# Approximate values from a learned model for known or invented materials (not first-principles results)

1. Ga5S8 (space group F-43m), (210) surface: ML-DFT (r2SCAN) work function 6.21 eV
2. Tl(0001) on SrF2(111) (fluorite structure): ML-r²SCAN+rVV10 (remark: this method failed a lab check) work of separation W_sep 0.31 J/m²
3. NaTiO(AsO4) (space group P21/c): ML-DFT (r2SCAN) static dielectric constant 18.3
4. Er/GaSb(110) interface: ML-DFT (r2SCAN) specific interface energy γi -2.51 J/m²
5. LiCaCuF6 (space group #149): ML-DFT (r2SCAN) effective mass of electrons 29 m_0
6. (1 0 0) LiMn3ZnCo4F24 surface (space group #15), from the bulk band edges: ML-r²SCAN+U valence band maximum below the vacuum level 8.46 eV
7. a-SiAlOxNy (Si:Al = 51:49, O:N = 50:50): ML-r²SCAN with HSE06's shift (remark: a learned potential made the glass; this method failed a lab check) predicted Tauc gap 5.01 eV
8. CaLaInVO6 (space group #7): ML-r²SCAN+U, with HSE06's ε∞ static dielectric constant 28.9
9. a-B0.47Y0.4Al0.13O1.5: ML-r²SCAN+rVV10 (remark: a learned potential made the glass) elastic modulus 92 GPa
10. cubic PbSe(100)/rhombohedral BaTiO3(11-20) heterojunction: ML-r²SCAN+rVV10 with HSE06 band edges valence band discontinuity ΔEv (positive if higher in PbSe) 2.87 eV
11. LiAgAu2Lu2O6 (space group Ama2): ML-DFT (r2SCAN) ΔEf -2.02 eV/atom
12. (0 0 1) CuHf3N4 surface (space group #139): an ML model of the study of adsorption in HSE06+D4 (starting from r²SCAN's structures) CO adsorption energy (HSE06+D4) -1.38 eV
13. NbNi9Ge2 (space group R3m): ML-DFT (r2SCAN) predicted band gap Eg 0.00 eV
14. CaIn5O8 (space group #216): ML-DFT (r2SCAN) intrinsic resistivity at 300 K 91 uOhm cm
15. iridium (Ir) (space group #225), isolated Al solute atom: ML-DFT (r2SCAN) solution energy referenced to the solute's elemental chemical potential -1.69 eV
16. AgCuGaAlS4 (space group #17): ML-r²SCAN+rVV10 ΔEf -0.78 eV/atom